Estimates from a network trained on simulations for known or invented materials (not calculations):

We ran ML-r2SCAN+U on a pair of Fe_La and La_Fe antisite defects in LaFeO₃ (lanthanum orthoferrite) [Pnma] (charge: 0) and found that its formation energy of a pair of neighbouring anti-site defects is 4.12 eV.
We ran ML-r2SCAN+U on a pair of Sr_Al and Al_Sr antisite defects in strontium iron aluminum oxide (Sr₂FeAlO₆) [P4/mmm] (charge: 0) and found that its formation energy of a pair of neighbouring anti-site defects is 4.64 eV.
We ran ML-r²SCAN on Pt and Th on each other's sites in Th5Pt3 [R-3m] (charge: 0) and found that its formation energy of a pair of neighbouring anti-site defects is 2.64 eV.
We ran ML-r2SCAN+rVV10 on a pair of Mg_Zn and Zn_Mg antisite defects in zinc magnesium sulfide (Zn₂MgS₃) [Cc] (charge: 0) and found that its formation energy of a pair of neighbouring anti-site defects is 0.00 eV.
We ran ML-r²SCAN on a pair of Ir_W and W_Ir antisite defects in intermetallic WIr [Pmma] (charge: 0) and found that its formation energy of a pair of neighbouring anti-site defects is 1.34 eV.
When B and Si on each other's sites in BSiSe3 [R-3] (charge: 0) is calculated with ML-r2SCAN+rVV10, the formation energy of a pair of neighbouring anti-site defects is 1.41 eV.
We ran ML-r²SCAN on a pair of Fe_Ge and Ge_Fe antisite defects in iron germanide (Fe₅Ge) [P3̄m1] (charge: 0) and found that its formation energy of a pair of neighbouring anti-site defects is 0.00 eV.
We ran ML-r²SCAN on a pair of Ag_Pd and Pd_Ag antisite defects in intermetallic Ag₂₆Sn₁₃Pd₉ [Amm2] (charge: 0) and found that its formation energy of a pair of neighbouring anti-site defects is -0.04 eV.
When a pair of Ni_Si and Si_Ni antisite defects in beta1-trinickel silicide (charge: 0) is calculated with ML-r²SCAN, the formation energy of a pair of neighbouring anti-site defects is 1.65 eV.
We ran ML-r²SCAN on a pair of Rb_Y and Y_Rb antisite defects in cubic Rb₂KYF₆ (charge: 0) and found that its formation energy of a pair of neighbouring anti-site defects is 2.36 eV.
When a pair of Ca_Al and Al_Ca antisite defects in CaAl₁₂O₁₉ (CA6) [P6₃mc] (charge: 0) is calculated with ML-r²SCAN, the formation energy of a pair of neighbouring anti-site defects is 3.04 eV.
We ran ML-r²SCAN on Al and Ga on each other's sites in Ga7AlO12 [P-1] (charge: 0) and found that its formation energy of a pair of neighbouring anti-site defects is 0.03 eV.
When Ra and Sr on each other's sites in Ra7SrTi8O24 [I4mm] (charge: 0) is calculated with ML-r²SCAN, the formation energy of a pair of neighbouring anti-site defects is -0.06 eV.
When a pair of Pd_Mn and Mn_Pd antisite defects in intermetallic Pd₅MnNi₆ [Cmmm] (charge: 0) is calculated with ML-r²SCAN, the formation energy of a pair of neighbouring anti-site defects is -0.05 eV.
We ran ML-r²SCAN on a pair of Ta_Ir and Ir_Ta antisite defects in Hf₃TaCuAg₃Ir₈ [Amm2] (charge: 0) and found that its formation energy of a pair of neighbouring anti-site defects is 1.10 eV.
When a pair of Mg_Ni and Ni_Mg antisite defects in intermetallic Ni₃Mg [Pm3̄m] (charge: 0) is calculated with ML-r²SCAN, the formation energy of a pair of neighbouring anti-site defects is 0.66 eV.
When Pd and Cu on each other's sites in PdCu2TeO6 [C2/c] (charge: 0) is calculated with ML-r²SCAN, the formation energy of a pair of neighbouring anti-site defects is 0.96 eV.
We ran ML-r²SCAN on a pair of C_S and S_C antisite defects in C₂₀S₂F₁₄ [C2/m] (charge: 0) and found that its formation energy of a pair of neighbouring anti-site defects is 2.44 eV.
When Ge and Ba on each other's sites in Ba2Ge3O8 [P4332] (charge: 0) is calculated with ML-r²SCAN, the formation energy of a pair of neighbouring anti-site defects is 4.99 eV.
We ran ML-r²SCAN on Te and S on each other's sites in TeS2O8 [C2] (charge: 0) and found that its formation energy of a pair of neighbouring anti-site defects is 1.82 eV.
When Zn and Ga on each other's sites in CrZn2Ga [P4/mmm] (charge: 0) is calculated with ML-r²SCAN, the formation energy of a pair of neighbouring anti-site defects is 0.18 eV.
We ran ML-r²SCAN on Mg and In on each other's sites in InMg2 [P63/mmc] (charge: 0) and found that its formation energy of a pair of neighbouring anti-site defects is 0.59 eV.
We ran ML-r²SCAN on a pair of Ni_Hf and Hf_Ni antisite defects in hafnium nickel antimonide (Hf₄NiSb) [P4/mcc] (charge: 0) and found that its formation energy of a pair of neighbouring anti-site defects is 2.73 eV.
We ran ML-r²SCAN on a pair of Mg_O and O_Mg antisite defects in magnesium cadmium oxide (MgCd₃O₄) [R3̄m] (charge: 0) and found that its formation energy of a pair of neighbouring anti-site defects is 8.25 eV.